Surrogate-model predictions for materials that may not exist (not first-principles results):

We ran ML-r²SCAN+rVV10 on the Pt3Sn(111)/monolayer InSe junction and found that its ideal work of separation (unrelaxed) is 0.57 J/m2.